Estimates, from a fitted model

Columns: ML-estimated ionization energy [electron volts]; ML-estimated thermal conductivity [W/(m K)]; ML-estimated Debye temperature [kelvin]
tin sesquioxide = 5.63 6.1 286
ordered SnSe0.5S0.5 = 4.91 1.18 201
Ag3CsI6Sn = 5.79 0.146 97.0
ZnSiSb2 = 5.05 12.8 280
Al4SrTe7 = 5.63 0.79 185
As3Ba4Na = 2.56 1.00 187
Li0.22Cu1.78SnS3 = 5.45 1.70 280
ZrSe1.94O0.06 = 6.18 5.2 218
SbBr0.25Cl4.75 = 8.27 0.92 133
Ge3As4 = 5.40 5.1 276
Tl3Y0.01Sb1.99I9 = 5.99 0.333 106
EuFeTe (P63/mmc) = 3.87 1.79 209
Sn0.7Pb0.3Cl2 = 6.88 0.56 159
PdBr = 6.11 8.1 158
Sn2SeTe (Pnma) = 4.88 0.99 177
AgF11Hf2Na = 8.10 1.39 243
Cl5Eu2H6NbTe = 5.07 1.32 219
InSb0.09P0.91 = 5.52 15.2 288
In4LaLi3S9 = 6.47 1.17 278
Cl3H6NOSn = 6.81 0.68 221
ClZn = 7.26 2.77 183
GeTe0.01Se0.99 = 5.28 1.61 221
Cs2SrSnO4 = 4.47 1.41 254
La6Cu5Ge5Se7S15 = 5.98 0.99 269